Q: What does ML-r²SCAN+rVV10 give for In2Ga2SiTe10 [Cmc21]?
A: The CBM effective mass is 0.5 m_0.

Task: estimate the ML-DFT-r2SCAN result for the (001) surface of PaSb2Ge2 [I4/mmm].
Answer: workfunction 4.5 eV

Task: estimate the ML-DFT-r2SCAN result for a crystalline Au3V/amorphous SiO2 stack (remark: a learned potential made the glass).
Answer: work per unit area to separate the interface without relaxation 0.4 J/m^2

Q: What does ML-r²SCAN+rVV10 with HSE06 band edges give for RuAl (110)/1L MoTe2 (remark: this method failed a lab check)?
A: The n-type Schottky barrier is 0.7 eV.

Task: estimate the ML model of the study of adsorption in HSE06 (starting from r²SCAN+rVV10's structures) result for the (201) face of MgMo2B2 [P4/mbm].
Answer: adsorption energy E_ads of CO calculated with the HSE06 hybrid functional -2.1 eV

Task: estimate the ML-DFT-HSE06 result for Sc2MnS4 [C2].
Answer: high-frequency dielectric constant 6.7

Q: What does ML-DFT-r2SCAN give for Ca16IrSi7O32 [Cm] (calculated at 300 K)?
A: The isotopically pure κph is 1.6 W/(m·K).

Task: estimate the ML-DFT-r2SCAN result for Ti2Nb5RuAuO14 [P21/c].
Answer: estimated bandgap energy 0.0 eV